Ge/Si0.78125Ge0.21875 interface on a (110) Si0.5Ge0.5 substrate by ML-HSE06 + spin-orbit coupling (remark: this method failed a lab check) → electron barrier from the first layer into the second -0.26 eV
Mg7Al7ZnFe32Te [P3m1, No. 156] by ML-r2SCAN → bulk modulus 111 GPa
ScRh3(100) (Pm-3m)/BaZnO2(0001) (P3121) interface by ML-r2SCAN+rVV10 with HSE06 band edges (remark: this method failed a lab check) → electron barrier 1.01 eV
monolayer WSSe (Se side down) on In(001) by ML-r2SCAN+rVV10 → unrelaxed work of separation 0.38 J/m²
Ti3ZnAl3 [Imm2, No. 44] by ML-r2SCAN → predicted band gap 0.00 eV
Cs2Ca5Tl3P5S20 [C2, No. 5] by ML-r2SCAN+rVV10 (remark: without LO-TO splitting) → highest zone-center phonon frequency 589 cm⁻¹
amorphous Zr63Hf22P10Nb5 oxide by ML-r2SCAN with HSE06's shift (remark: a learned potential made the glass; this method failed a lab check) → predicted Tauc gap 4.81 eV
AsPSe3 [Pnn2, No. 34], at 300 K by ML-r2SCAN → isotopically pure lattice thermal conductivity 1.15 W/(m K)
SrOsO3 [R-3] by ML-r2SCAN → electronic permittivity 6.96
TaB on top of Ga2AsSb(001) by ML-r2SCAN with HSE06 band edges (remark: this method failed a lab check) → electron barrier 0.19 eV
MnTi2GeO6 [R3, No. 146], at 300 K by ML-r2SCAN+U → isotopically pure lattice thermal conductivity 2.79 W/(m K)
Si [Cmcm], As on Si's site, in the growth that favours it most by ML-r2SCAN with HSE06 band edges (remark: further charges may be stable) → formation energy with Fermi level in mid gap 0.37 eV
Ga2Ge2O7 [P41212, No. 92], at 300 K by ML-r2SCAN → isotopically pure lattice thermal conductivity 5.6 W/(m K)
V5Si3 on AlGaN2(000-1) by ML-r2SCAN with HSE06 band edges (remark: this method failed a lab check) → electron barrier 1.58 eV
Cu2SiTe3 [Pnnm, No. 58], temperature: 300 by ML-r2SCAN → mean lattice thermal conductivity with one isotope of each element at 300 K by the Boltzmann equation in r2SCAN 1.89 W/(m K)
amorphous Y0.5Al0.47Ca0.03O0.871N0.41 by ML-r2SCAN+rVV10 (remark: a learned potential made the glass) → formation energy -2.86 eV/atom
KTlIn2TeS3 [C2/c, No. 15] by ML-r2SCAN+rVV10 → bulk modulus 26.6 GPa
NbSc3 [Pmmn], (001) surface by ML-r2SCAN → work function 3.52 eV
film of Sn(101) (I41/amd) on SiS2(010) (Ibam) by ML-r2SCAN+rVV10 (remark: this method failed a lab check) → work of separation 0.24 J/m²
Ba4Bi2Sb [I-42d, No. 122] by ML-r2SCAN+rVV10 → plasma frequency 1.47 eV
amorphous Ga0.6Si0.4O1.24N0.31 on GaN by ML-r2SCAN with hybrid band edges (remark: a learned potential made the glass; this method failed a lab check) → electron barrier 1.48 eV
NaTbP4O12 [P21/c] by ML-r2SCAN → mean lattice thermal conductivity with one isotope of each element at 300 K by the Boltzmann equation in r2SCAN 1.62 W/(m K)
Zr5CuSn3 [P63/mcm, No. 193], (10-10) surface by ML-r2SCAN → work function 4.32 eV
Sr5Mn3O12F [P63/m, No. 176] by ML-r2SCAN+U → hole mass 13.5 m_e